{"compound": "Sr2RhCuBi4", "space_group": "P-4m2, tetragonal", "method": "ML-r2SCAN+rVV10", "hyperbolic bandwidth [eV]": 0.06}
{"compound": "Ba5Ag5Zn2", "space_group": "C2/m, monoclinic", "method": "ML-DFT (r2SCAN)", "hyperbolic bandwidth [eV]": 0.00}
{"compound": "Sr2TaBiIr5N9O3", "space_group": "P4/mmm, tetragonal", "method": "ML-DFT (r2SCAN)", "hyperbolic bandwidth [eV]": 0.25}
{"compound": "Sr2AuAl6Si4", "space_group": "R-3m, rhombohedral", "method": "ML-DFT (r2SCAN)", "hyperbolic bandwidth [eV]": 0.03}
{"compound": "ScMn2Ga3", "space_group": "Cmcm, orthorhombic", "method": "ML-DFT (r2SCAN)", "hyperbolic bandwidth [eV]": 0.00}
{"compound": "LaZn2In2", "space_group": "I4/mmm, tetragonal", "method": "ML-DFT (r2SCAN)", "hyperbolic bandwidth [eV]": 0.00}
{"compound": "Y5RuBi4", "space_group": "P4/mmm, tetragonal", "method": "ML-DFT (r2SCAN)", "hyperbolic bandwidth [eV]": 0.00}
{"compound": "Lu4Ag", "space_group": "I4/m", "method": "ML-DFT (r2SCAN)", "hyperbolic bandwidth [eV]": 0.00}
{"compound": "Co3Ga", "space_group": "Pmmn", "method": "ML-DFT (r2SCAN)", "hyperbolic bandwidth [eV]": 0.00}
{"compound": "NiPt2S4", "space_group": "Imma, orthorhombic", "method": "ML-DFT (r2SCAN)", "hyperbolic bandwidth [eV]": 0.00}
{"compound": "Hf3Mo2Pt", "space_group": "P-3m1", "method": "ML-DFT (r2SCAN)", "hyperbolic bandwidth [eV]": 0.00}
{"compound": "MgCu4", "space_group": "I4/m, tetragonal", "method": "ML-DFT (r2SCAN)", "hyperbolic bandwidth [eV]": 0.00}
{"compound": "La9InAl2", "space_group": "P4/mmm", "method": "ML-DFT (r2SCAN)", "hyperbolic bandwidth [eV]": 0.00}
{"compound": "Zr3AuRh4", "space_group": "P4/mmm, tetragonal", "method": "ML-DFT (r2SCAN)", "hyperbolic bandwidth [eV]": 0.00}
{"compound": "AgCd5Zn6", "space_group": "Cmmm, orthorhombic", "method": "ML-DFT (r2SCAN)", "hyperbolic bandwidth [eV]": 0.00}
{"compound": "PtPd9Sn2", "space_group": "P4/mmm, tetragonal", "method": "ML-DFT (r2SCAN)", "hyperbolic bandwidth [eV]": 0.00}
{"compound": "Ag7Ru2Ge2", "space_group": "Imm2, orthorhombic", "method": "ML-DFT (r2SCAN)", "hyperbolic bandwidth [eV]": 0.00}
{"compound": "La3YSn2", "space_group": "P42/nmc, tetragonal", "method": "ML-DFT (r2SCAN)", "hyperbolic bandwidth [eV]": 0.00}
{"compound": "La3O2Zn", "space_group": "Immm", "method": "ML-r2SCAN+rVV10", "hyperbolic bandwidth [eV]": 0.00}
{"compound": "NbRh6Pd2", "space_group": "C2/m, monoclinic", "method": "ML-DFT (r2SCAN)", "hyperbolic bandwidth [eV]": 0.00}
{"compound": "YbPdSn2", "space_group": "Cmcm", "method": "ML-DFT (r2SCAN)", "hyperbolic bandwidth [eV]": 0.00}
{"compound": "ZrPS", "space_group": "P4/nmm, tetragonal", "method": "ML-r2SCAN+rVV10", "hyperbolic bandwidth [eV]": 0.68}
{"compound": "Sc6Sb5Se", "space_group": "C2/m, monoclinic", "method": "ML-DFT (r2SCAN)", "hyperbolic bandwidth [eV]": 0.00}
{"compound": "Ti2Cu3Sn", "space_group": "Fmmm, orthorhombic", "method": "ML-DFT (r2SCAN)", "hyperbolic bandwidth [eV]": 0.00}
{"compound": "MgCu2Ge2", "space_group": "P4/nmm, tetragonal", "method": "ML-DFT (r2SCAN)", "hyperbolic bandwidth [eV]": 0.00}
{"compound": "Nb2CrIn", "space_group": "Immm, orthorhombic", "method": "ML-DFT (r2SCAN)", "hyperbolic bandwidth [eV]": 0.00}
{"compound": "Dy3Ir3Ga8", "space_group": "Immm, orthorhombic", "method": "ML-DFT (r2SCAN)", "hyperbolic bandwidth [eV]": 0.00}
{"compound": "Mg2Rh4Sb3", "space_group": "C2/m, monoclinic", "method": "ML-DFT (r2SCAN)", "hyperbolic bandwidth [eV]": 0.00}
{"compound": "Cu6Si2B", "space_group": "P-62m, hexagonal", "method": "ML-DFT (r2SCAN)", "hyperbolic bandwidth [eV]": 0.00}
{"compound": "La2Au3Al6", "space_group": "P-62m, hexagonal", "method": "ML-DFT (r2SCAN)", "hyperbolic bandwidth [eV]": 0.00}
{"compound": "SrPdAsO6", "space_group": "P312, trigonal", "method": "ML-DFT (r2SCAN)", "hyperbolic bandwidth [eV]": 0.00}
{"compound": "TbZnBi", "space_group": "P63/mmc, hexagonal", "method": "ML-DFT (r2SCAN)", "hyperbolic bandwidth [eV]": 0.00}